## Na2GeS3 (space group Cc), (010) surface
ML-r2SCAN+rVV10 results
VBM depth below vacuum: 5.44 eV

## Ir(111) covered by GeAsSe(001)
ML-r2SCAN+rVV10 results
remark: this method failed a lab check
interfacial work of separation: 1.66 J m-2